# A fitted model's guesses for possibly hypothetical materials (not simulated directly)

Compound & Symmetry & Case & Method & Remark & Result \\
\hline
CoTaF7 & P2_1/m & - & ML-DFT (r2SCAN) & - & static permittivity 7.0 \\
K (110)/KMgF3 (110) & - & - & ML-r2SCAN+rVV10 with HSE06 band edges & - & electron barrier 1.70 eV \\
Zn2TeSe & Cm & - & ML-r2SCAN and r2SCAN+rVV10 & - & static permittivity 10.0 \\
GaN covered by a-Lu0.6Ca0.4O1.3 & - & - & ML-r2SCAN with hybrid band edges & a learned potential made the glass; this method failed a lab check & electron barrier 1.30 eV \\
GaAs/InAs0.3125P0.6875 interface (substrate: GaAs(001)) & - & - & ML-HSE06 with spin–orbit coupling & this method failed a lab check & hole barrier from the first layer into the second 0.04 eV \\
(131) NpHI6 surface & C2/m & from the bulk band edges & ML-hybrid DFT (HSE06) & - & ionization energy 6.60 eV \\
Mn4Al3Pd9Pt3 & P2/m & - & ML-DFT (r2SCAN) & - & bulk modulus 170 GPa \\
W12Bi2Se11S11 & Cm & - & ML-r2SCAN+D4 & - & predicted band gap 0.67 eV \\